Surrogate-model predictions

## Fm-3m MgSe(100) on Fm-3m KCl(100)
ML-r²SCAN+rVV10 results
separation work: 0.25 J m⁻²

## OsSb2(010) (Pnnm) deposited on MoSe2(0001) (P6_3/mmc)
ML-r²SCAN+rVV10 results
separation work: 0.34 J m⁻²

## Os(0001) on HfSi(210) (FeB structure)
ML-r²SCAN+rVV10 results
remark: this method has passed no lab check, and failed one on pairs that react
ideal work of separation (W_sep): 4.63 J m⁻²

## I4/mmm In(101) on Fm-3m NbC(100)
ML-r²SCAN+rVV10 results
separation work: 1.12 J m⁻²

## Cr3Si(110) (Pm-3n) deposited on MoO2(10-1) (P2_1/c)
ML-r²SCAN+rVV10 results
separation work: 3.31 J m⁻²

## Al-terminated aluminium diboride-type AlB2(0001)/CuZn(110) interface
ML-r²SCAN+rVV10 results
remark: this method has passed no lab check, and failed one on pairs that react
ideal work of separation (W_sep): 2.58 J m⁻²

## Os(10-10) (P6_3/mmc) deposited on TaC(100) (Fm-3m)
ML-r²SCAN+rVV10 results
separation work: 3.85 J m⁻²

## TaAs2(20-1) (C2/m) deposited on TaN(100) (Fm-3m)
ML-r²SCAN+rVV10 results
separation work: 2.11 J m⁻²

## P-3m1 Zr5Te6(11-20) on Pm-3n Mo3Si(100)
ML-r²SCAN+rVV10 results
separation work: 2.88 J m⁻²

## WS2(0001) (P6_3/mmc) deposited on Bi2Te2Se(0001) (R-3m)
ML-r²SCAN+rVV10 results
separation work: 0.25 J m⁻²

## Pd2Si(10-10) (P-62m) deposited on CuTe(001) (Pmmn)
ML-r²SCAN+rVV10 results
separation work: 0.94 J m⁻²

## Hf2S(0001) (P6_3/mmc) deposited on CuS(0001) (P6_3/mmc)
ML-r²SCAN+rVV10 results
separation work: 4.64 J m⁻²